Estimates, from a fitted model

For each compound: ML-estimated band gap [eV]; ML-estimated volume per atom [Å³]; ML-estimated fusion temperature [K]; ML-estimated heat of formation [eV/atom]
Ca₂ScPO₆, 5.1, 11.1, 2100, -3.41
Rb₀.₇₅K₀.₂₅H (space group Fm3̄m, cubic), 4.6, 26, 750, -0.27
Bi₂Cu₂NiSn₃Te₉, 0.30, 29, 820, -0.23
BaGa₂Te₄, 1.4, 35, 1200, -0.92
Cs₂KTlCl₆, 3.3, 32, 810, -1.76
Ba₃Tb₂V₄In₄Se₂₂, 1.2, 27, 1200, -1.15
TiSe₃, 0.53, 21, 1200, -1.01
BaRe₂TeO₉ (space group P2₁, monoclinic), 3.2, 15.2, 1000, -1.93
Na₂Pd(BrO₃)₆, 2.4, 14.9, 530, -0.30
CsAl₅S₈, 4.0, 24, 1400, -1.46
RuInO₃ (space group C2/c, monoclinic), 0.67, 11.3, 1600, -1.43
K₃InS₃ (space group C2/m, monoclinic), 3.1, 30, 1100, -1.29
GaCuSe₁.₉S₀.₁, 1.7, 22, 1300, -0.59
ReTeSe, 0.80, 23, 1600, -0.33
Zn₀.₇₅In₂.₁Ag₀.₂Se₃.₈₄O₀.₁₆, 1.5, 27, 1200, -0.68
FeBrO (space group P4/nmm, tetragonal), 2.3, 18.4, 1000, -1.25
KI3, 1.7, 44, 510, -0.84
NaW₃O₉, 3.2, 13.0, 1500, -2.19
Cr₀.₆Ga₀.₄CuO₂ (space group R3̄m, rhombohedral), 3.0, 11.0, 1800, -1.69
Ni0.96Ce0.04O (space group R-3m), 3.6, 9.4, 2100, -1.35
Na₂As, 0.76, 25, 1000, -0.54
Cu₁.₈₅Zn₀.₄₆₂Sc₀.₁₉₈Cd₀.₄₄SnS₄.₁, 1.4, 21, 1200, -0.63
Bi₂SBr₂ (space group Cmcm, orthorhombic), 1.0, 30, 710, -0.56
Ca₄In₂FeSb₂Te₁₁, 0.69, 31, 1000, -0.83
MgCu₂SnSe₄, 1.2, 24, 1100, -0.62
CsZnHgBr5, 3.2, 35, 610, -1.18
RbGdZnSe₃ (space group Cmcm, orthorhombic), 2.8, 29, 1500, -1.60
CuIn₀.₉₈Ga₀.₀₂S₂, 1.5, 21, 1300, -0.62
NaSm(NbS₃)₂ (space group P2₁/c, monoclinic), 0.80, 20, 1500, -1.55
NaBeBi, 0.51, 24, 960, -0.17
Fe15Te12Cl10O34, 2.8, 16.0, 1100, -1.29
BaErAgTe3, 1.4, 31, 1400, -1.38